Estimates for ideal, clean interfaces

estimated r²SCAN+rVV10 predicts that Fd-3m Si (111) on a Fm-3m Li2O (111) substrate has a work of separation per unit area of 1.14 J/m².
estimated r²SCAN+rVV10 predicts that I-42m Cu2CdGeTe4 (001) on an I-4 ZnGa2Te4 (001) substrate has a work of separation per unit area of 0.71 J/m².
estimated r²SCAN+rVV10 predicts that the interface between Mg (0001) and WSi2 (110) (molybdenum disilicide type) (remark: this method has passed no lab check, and failed one on pairs that react) has an interface separation energy of 2.1 J/m².
estimated r²SCAN+rVV10 gives I4/mmm TaNi2(112) on I-42m Cu2ZnGeS4(110) (remark: this method failed a lab check: work of separation) a work of separation per unit area of 2.42 J/m².
estimated r²SCAN+rVV10 gives I-4 Ni3P (110) on a P21/m HfS3 (001) substrate (remark: this method failed a lab check: work of separation) a work of separation per unit area of 0.84 J/m².
estimated r²SCAN+rVV10 gives R-3m Bi(01-12) on P-3m1 PdTe2(0001) a work of separation per unit area of 0.58 J/m².
estimated r²SCAN+rVV10 predicts that the interface between Au (001) and Ti2N (110) (anti-rutile type) (remark: this method has passed no lab check, and failed one on pairs that react) has an interface separation energy of 3.56 J/m².
estimated r²SCAN+rVV10 gives Fd-3m SrPd2 (100) on a P-4m2 InGaSb2 (001) [zincblende (100)] substrate (remark: this method failed a lab check: work of separation) a work of separation per unit area of 1.88 J/m².
estimated r²SCAN+rVV10 predicts that Sr(001) on NaF(110) (rock salt structure) (remark: this method failed a lab check: a work of adhesion's change between two substrates) has an interface separation energy of 0.81 J/m².
estimated r²SCAN+rVV10 gives F-43m InP (110) on a R-3m Al4C3 (0001) substrate a work of separation per unit area of 0.52 J/m².
estimated r²SCAN+rVV10 gives I-42d SiO2 (101) on a P21/m TiS3 (001) substrate a work of separation per unit area of 0.64 J/m².
estimated r²SCAN+rVV10 gives Fm-3m Xe(110) on P42/nmc HfO2(101) a work of separation per unit area of 0.2 J/m².
estimated r²SCAN+rVV10 predicts that Cmcm ScSi (001) on a P63/mmc Zr (10-11) substrate has a work of separation per unit area of 2.83 J/m².
estimated r²SCAN+rVV10 predicts that I-4 Zr3Te (100) on a F-43m VFeSb (100) substrate (remark: this method failed a lab check: work of separation) has a work of separation per unit area of 3.05 J/m².
estimated r²SCAN+rVV10 predicts that R-3m Sr2NBr(0001) on R-3 CrGeTe3(0001) has a work of separation per unit area of 0.19 J/m².
estimated r²SCAN+rVV10 predicts that Pm-3m HoMg (100) on a Fd-3m ZrW2 (110) substrate has a work of separation per unit area of 3.56 J/m².